# Predictions of a model fitted to DFT for possibly hypothetical materials

[ML-DFT (r2SCAN)] Sn2Ti2Sr3 in Immm, #71, neutral vacancy on the Ti sublattice, Ti-rich limit: defect formation enthalpy ΔH_f = 0.99 eV
[ML-r2SCAN+rVV10] C10H4N2Au6 in P-1: predicted VBM–CBM gap = 1.00 eV
[ML-r2SCAN+rVV10] 1L MoS2/Re(0001): energy per unit area to separate the interface into unrelaxed slabs = 1.61 J/m²
[ML-r2SCAN+rVV10] Zr(0001) on Mo2N(100) (anti-anatase structure) (remark: this method failed a lab check): interfacial cleavage energy = 4.30 J/m²
[ML-r2SCAN with HSE06 band edges] YGa2/InAlP2(110) (remark: this method failed a lab check): barrier height Φ_Bn = 0.93 eV
[ML-r2SCAN+D3] a-Ge30As31S39 (remark: a learned potential made the glass): E_form = -0.08 eV per atom
[ML-r2SCAN+rVV10] K-terminated cubic perovskite-structured KMgF3(001) with a NiAl(110) overlayer (remark: this method failed a lab check): interfacial cleavage energy = 0.35 J/m²
[ML-r2SCAN+rVV10] 1L PtS2/Pt3Sn(111): energy per unit area to separate the interface into unrelaxed slabs = 1.21 J/m²